README: all listed values are machine-learned estimates of what the stated method would give and should not be cited as calculations or measurements. Some random noise has been added.

Result for Ni(001)/SiC(110) (zinc blende structure) with 12.1 atoms of F per square nanometre between film and substrate (remark: not checked against measurements), estimated r2SCAN level, interfacial work of separation: 0.1 J/m².
In the estimated r2SCAN+rVV10 description of In(101) bonded to RuO2(110) (rutile structure) with an amount of F equivalent to 0.90 ML in between (remark: this method has passed no lab check, and failed one on pairs that react), the relaxed film-substrate work of separation is 2.05 J/m².
Result for the Pt(111)-on-Ni2B(101) (CuAl2 structure) interface carrying Cl impurities at 9.4e14 cm⁻² (remark: not checked against measurements), estimated r2SCAN level, relaxed separation work (lower of the values for leaving the impurity on the film or on the substrate): 0.5 J/m².
We consider the TiN(001)-on-RuSi(110) (caesium chloride structure) interface carrying B at 3.7 atoms per nm² (remark: not checked against measurements), for which the estimated r2SCAN relaxed adhesion energy (work per area to split the interface, minimized over which surface keeps the impurity) is 1.98 J/m².
For the Sn(100)/C-ended tungsten carbide-type WC(0001) boundary decorated with a sheet density of 8.5e14 N atoms per cm² (remark: this method has passed no lab check, and failed one on pairs that react), the interfacial work of separation expected from estimated r2SCAN+rVV10 is 1.87 J/m2.
Our estimated r2SCAN estimate of the relaxed adhesion energy (work per area to split the interface, minimized over which surface keeps the impurity) for Pd(111) in contact with CaO(110) (rock salt structure) across an interface containing S impurities at 9.3e14 cm⁻² (remark: not checked against measurements) is 1.0 J/m2.
Question: For Co(0001) on MgWO4(010) (wolframite structure) with 4.4 atoms/nm² of F where the two meet (remark: not checked against measurements), what is the relaxed work of adhesion in estimated r2SCAN? Answer: 0.34 J/m2.
The estimated r2SCAN functional places the relaxed adhesion energy (work per area to split the interface, minimized over which surface keeps the impurity) for the NiAl(110)-on-rutile-type MgF2(100) interface carrying 10.7 atoms of Cr per square nanometre (remark: not checked against measurements) at 0.44 J/m².
The work of separation (relaxed, with the impurity staying on whichever surface gives the lower energy) for TiN(001)/rhombohedral perovskite-type LaAlO3(11-20) with S at a dose of 8.7e14 cm^-2 between film and substrate (remark: not checked against measurements), according to estimated r2SCAN, is 0.4 J/m2.
Entry for Rh(111) in contact with SrHfO3(001) (orthorhombic perovskite structure) across an interface containing F at a coverage of 0.47 ML (remark: this method failed a lab check: a work of adhesion's change between two substrates): estimated r2SCAN+rVV10 impurity-modified work of separation = 2.5 J/m2.
